- Na (110)/diamond-structured C (001) interface: ML-r²SCAN+rVV10 with HSE06 band edges electron injection barrier 4.0 eV
- Zn(0001) on SiO2(111) (α-cristobalite structure): ML-r²SCAN+rVV10 with HSE06 band edges electron injection barrier 4.7 eV
- Sb (0001)/ZrSiO$_4$ (100) interface: ML-r²SCAN+rVV10 with HSE06 band edges electron injection barrier 2.0 eV
- Au (111)/Zr-terminated CaZrO$_3$ (010) interface: ML-r²SCAN+rVV10 with HSE06 band edges electron injection barrier 3.0 eV
- K (110)/baddeleyite-structured HfO$_2$ ($\bar{1}$11) interface: ML-r²SCAN+rVV10 with HSE06 band edges electron injection barrier 0.7 eV
- Ni (111)/NaCl (001) interface: ML-r²SCAN+rVV10 with HSE06 band edges electron injection barrier 2.7 eV
- Sc (0001)/corundum-structured Al$_2$O$_3$ (01$\bar{1}$2) interface: ML-r²SCAN+rVV10 with HSE06 band edges electron injection barrier 3.0 eV
- Mg (0001)/MoO$_3$ (100) interface: ML-r²SCAN+rVV10 with HSE06 band edges electron injection barrier 0.3 eV
- TiAl (101)/KCl (001) interface: ML-r²SCAN+rVV10 with HSE06 band edges electron injection barrier 1.9 eV
- Fe (110)/ZnF$_2$ (100) interface: ML-r²SCAN+rVV10 with HSE06 band edges electron injection barrier 1.8 eV
- Cd (0001)/KBr (110) interface: ML-r²SCAN+rVV10 with HSE06 band edges electron injection barrier 2.3 eV
- Pd (001)/MgSiN$_2$ (010) interface: ML-r²SCAN+rVV10 with HSE06 band edges electron injection barrier 3.4 eV
- W (110)/ZnWO$_4$ (010) interface: ML-r²SCAN+rVV10 with HSE06 band edges electron injection barrier 0.4 eV
- Pd (111)/anatase-structured TiO$_2$ (001) interface: ML-r²SCAN+rVV10 with HSE06 band edges electron injection barrier 0.7 eV
- Cr (110)/La-terminated La$_2$SiO$_5$ (010) interface: ML-r²SCAN+rVV10 with HSE06 band edges electron injection barrier 1.9 eV
- Bi (0001)/YF$_3$ (111) interface: ML-r²SCAN+rVV10 with HSE06 band edges electron injection barrier 4.2 eV